Properties predicted by machine learning for known or invented materials.

## α-Ta, Al in dilute solid solution
ML-r2SCAN meta-GGA results
heat of solution from its element: -0.41 eV